The numbers that follow are not calculations or measurements: all are machine-learned estimates of what the specified method would give. Some random noise has been added.

Question: For the Hf5Ge3/Si(111) interface with Be substituting for Si (remark: an idealized interface), what is the interface segregation energy (referenced to the dopant inside the semiconductor, negative if the best interface site attracts it) in surrogate r2SCAN? Answer: -1.64 eV.
The surrogate r2SCAN segregation energy per atom (most stable interface position minus a position inside the semiconductor) for the amorphous Zr0.9Al0.1O1.95/Si(001) interface with Li at an interstitial site (remark: an idealized interface; a learned potential made the glass) is about -1.52 eV.
What does surrogate r2SCAN give for the segregation energy (energy change on moving the dopant from inside the semiconductor to its most stable interface site) of O at an interstitial site at an interface site in the Co (hcp)/Si(001) stack (remark: an idealized interface)? -0.82 eV.
The segregation energy (final minus initial energy as the dopant leaves the semiconductor interior for the best interface site) obtained with surrogate r2SCAN for a single F interstitial sitting between the V2H film and the Si(001) surface (remark: an idealized interface) is about -1.5 eV.
Surrogate r2SCAN puts the dopant segregation energy (positive if the dopant prefers the semiconductor interior to every interface site) for the B_Si substitutional defect at the NbPt2/Si(111) interface (remark: an idealized interface) at -0.95 eV.
[surrogate r2SCAN] The minimum segregation energy (interface minus semiconductor interior, at the most favourable site) for Ni2Si (Co2Si type) on Ge(111) with substitutional P on the Ge site at the interface (remark: an idealized interface) is -1.2 eV.
Based on surrogate r2SCAN, the segregation energy for the Co_i defect at the interface that Ge(111) forms with Nb5Si3 (remark: an idealized interface) is estimated at about -2.2 eV.
Density functional theory with surrogate r2SCAN puts the interface segregation energy (lowest-energy interface site minus semiconductor bulk site) for the As-on-Ge substitution at the interface that Ge(001) forms with Sc (remark: an idealized interface) at -1.32 eV.
